Approximate values: calculated results with some random noise added.

Approximate HSE06 puts the acceptor level (0/−) below Ec for Li substituting for Ga in hexagonal GaN at 2.82 eV.
Within approximate HSE06, the donor level (+/0) below Ec for S substituting for N paired with Hf substituting for Al in 2H-AlN comes to about 1.64 eV.
Note on an As-site vacancy paired with Si substituting for As in c-BAs (remark: Si_As–v_As(-1) can rearrange into a lower defect; Si_As–v_As(-2) can rearrange into a lower defect): double acceptor level (−/2−) below Ec with approximate HSE06 is 0.67 eV.
The short answer is that the approximate HSE06 acceptor level (0/−) below Ec for Mg substituting for Si in β-Si₃N₄ (P6₃/m) is about 4.8 eV.
Within approximate HSE06, the donor level (+/0) below Ec for an Al-site vacancy paired with Hf substituting for Al in theta-Al₂O₃ comes to about 5.57 eV.
[approximate HSE06] The acceptor level (0/−) below Ec for C on S's site next to a vacancy of W in 2H-WS2 (P63/mmc) is 0.2 eV.
Going by approximate HSE06, the triple acceptor level (2−/3−) below Ec for a Si-site vacancy paired with As substituting for Si in 4H-SiC (remark: As_Si–v_Si can rearrange into a lower defect) should be about 0.49 eV.
The approximate HSE06 prediction for the double acceptor level (−/2−) below Ec of a Si-site vacancy paired with B substituting for C in 4H-SiC (remark: B_C–v_Si(-1) can rearrange into a lower defect; B_C–v_Si(-2) can rearrange into a lower defect; B_C–v_Si can rearrange into a lower defect) is 0.57 eV.
Our approximate HSE06 estimate of the acceptor level (0/−) below Ec for Sn substituting for Hf paired with La substituting for Hf in baddeleyite-type HfO₂ is 4.8 eV.
In the approximate HSE06 description of La substituting for Al paired with La substituting for Al in alpha-Al₂O₃, the donor level (+/0) below Ec is 6.97 eV.
The approximate HSE06 prediction for the transition level (0/2−) below Ec of Y substituting for Zr paired with P substituting for Si in ZrSiO₄ (I4₁/amd) is 0.93 eV.
For a N-site vacancy paired with Li substituting for Al in wurtzite AlN (P6₃mc), the double donor level (2+/+) below Ec at the approximate HSE06 level of theory is about 4.82 eV.
Within the approximate HSE06 approximation, the acceptor level (0/−) below Ec for O substituting for N paired with Mg substituting for Si in β-Si₃N₄ takes the value about 5.07 eV.
With the approximate HSE06 functional, the acceptor level (0/−) below Ec for Al on Sc's site next to Zr on Sc's site in cubic Sc2O3 (Ia-3) works out to about 0.74 eV.
Property: donor level (+/0) below Ec; system: Zr substituting for Al paired with Hf substituting for Al in wurtzite AlN (P6₃mc); approximate HSE06 value: about 0.8 eV.
Applied to the N self-interstitial paired with S substituting for N in wurtzite GaN (remark: the host may rearrange around S_N–N_i(+2)), approximate HSE06 gives the double donor level (2+/+) below Ec as 3.08 eV.
The entry for interstitial H paired with Ta substituting for Hf in ordered Hf₀.₅Zr₀.₅O₂ (Pc, compositionally ordered alloy) (remark: some electrons of Ta_Hf–H_i(-3) may be the host's own; some electrons of Ta_Hf–H_i(-5) may be the host's own; Ta_Hf–H_i(-5) may not be converged) records the approximate HSE06 transition level (3−/5−) below Ec as -0.04 eV.
In approximate HSE06, the acceptor level (0/−) below Ec associated with In on Sn's site next to Zn on Sn's site in rutile SnO2 (P42/mnm) (remark: the host may rearrange around In_Sn–Zn_Sn(0); the host may rearrange around In_Sn–Zn_Sn(-1)) is 1.8 eV.
